ML estimates for possibly hypothetical materials (not calculations).

We ran ML-r2SCAN on SrSc3S4 (space group Cmmm) and found that its lowest plasmon energy ħω_pl is 2.0 eV. We ran ML-r2SCAN on lanthanum fluoride selenide(100) (space group P4/nmm) and found that its direction-averaged surface stress (tensile positive) is 0.57 N/m. We ran ML-r2SCAN on La4Y2TaNi2Bi18 (space group Imm2) and found that its abs(P(EF)) is 1.5 %. When Zr4O7F (space group P-43m) is calculated with ML-r2SCAN, the small-sphere absorption in water over the 400–700 nm range is 1.56 μm²/μm³. When glassy Zr58H31N11 (2.321 g/cm3) is calculated with ML-r2SCAN+rVV10 (remark: a learned potential made the glass), the mean bond distance is 2.442 Å. When Pb3(LaO3)2 (space group C2/m) is calculated with ML-r2SCAN+rVV10 shifted to the HSE06 gap, the estimated absorption onset relative to the band gap is 0.321 eV. When Sr5P2OSe (space group P4/mmm) is calculated with ML-r2SCAN+rVV10 shifted to the HSE06 gap, the lowest photon energy with direct absorption coefficient α_dir ≥ 10 μm⁻¹ is 2.87 eV. We ran ML-r2SCAN on ordered Mg1.5Cd1.5Ni (space group Cmcm) and found that its reflectivity at 650 nm is 62.8 %. We ran ML-r2SCAN on Al2CoSeN2 (space group P63/mmc) and found that its elastic stiffness constant C33 is 159 GPa. We ran ML-r2SCAN+rVV10 on ordered InTe0.5S2.5 (space group Cm) and found that its valence-band separation Ev1 − Ev2 is 0.379 eV. We ran ML-r2SCAN shifted to the HSE06 gap on Sr2Nd2CuAsO8 (space group Cm) and found that its lowest photon energy with direct absorption coefficient α_dir ≥ 1 μm⁻¹ is 3.07 eV. We ran ML-r2SCAN on ordered SrGa0.5In1.5 (space group Cm) (remark: probably metallic, and in good metals electrons carry most of the heat) and found that its minimum phonon thermal conductivity is 0.479 W m-1 K-1. We ran ML-r2SCAN on Mg2Al (space group I4/mmm) and found that its lowest plasmon energy ħω_pl is 12.6 eV. We ran ML-r2SCAN on Ca2MgZrS5 (space group Cmc21) and found that its total intensity of the IR-active modes is 5534 km/mol. When Mg3Co3O (space group P63/m) is calculated with ML-r2SCAN, the reflectivity at 650 nm is 52.7 %. We ran ML-r2SCAN on RhPtGa (space group Pnma) and found that its universal anisotropy factor AU is 0.42. We ran ML-r2SCAN on LaZn2 (space group P63/mmc) and found that its maximum Drude plasma frequency is 3.66 eV. We ran ML-r2SCAN+rVV10 on Ag2In2TeSe3 (space group C2) and found that its equivalent Debye temperature for the first phonon frequency moment is 223 K. When an O_i center in NbVO5 (space group P21/c) (at the allowed chemical potentials that minimize its formation energy) is calculated with ML-r2SCAN with HSE06 band edges (remark: further charges may be stable), the E_form at the VBM (q = -1) is 5.02 eV. When ScZnGe2 (space group P4/mmm) is calculated with ML-r2SCAN, the crystal density is 6.18 g/cm3. We ran ML-r2SCAN on YPt3Al (space group P21/m) and found that its elastic stiffness constant C13 is 121 GPa. We ran ML-r2SCAN on Hf4InC2Se (space group R3m) and found that its unscreened Drude plasma frequency ħω_p is 3.19 eV. When Pd2Nb2O7 (space group C2/m) is calculated with ML-r2SCAN, the ΔE to next CB is 0.48 eV. We ran ML-r2SCAN shifted to the HSE06 gap+SOC on CsTlBaF4 (space group I4mm) and found that its refractive index at 589 nm is 1.67. When C11H11N3O7(001) (space group P-1) (from the bulk band edges) is calculated with ML-HSE06, the electron affinity is 3.60 eV. When Cs3CeF7 (space group P2/m) is calculated with ML-r2SCAN+SOC, the r2SCAN Eg w/ SOC is 2.96 eV. When Rb3ZrSc2In2Se9 (space group R-3m) is calculated with ML-r2SCAN+rVV10, the daylight transmittance of a 10 nm film is 80.2 %. When PuNi2 (space group Fd-3m) is calculated with ML-r2SCAN, the interband contribution to ε2 at 2 eV is 27.6. We ran ML-r2SCAN on Ba2Cu (space group Pnma) and found that its lowest bare plasma energy over all polarisations is 1.74 eV. When CaLi2TiSe3S (space group P1) is calculated with ML-r2SCAN+SOC, the k-linear spin-splitting coefficient of the valence band is 0.1328 eV Å. We ran ML-r2SCAN+SOC on Sn2Ge6P2Se7S8 (space group C2/c) and found that its spin-orbit-induced spin splitting in the valence band is 0.00 meV. We ran ML-r2SCAN+rVV10 on TmMg(100) [Pm-3m] on a HfN(100) [Fm-3m] substrate and found that its shortest distance across the interface is 2.34 Å.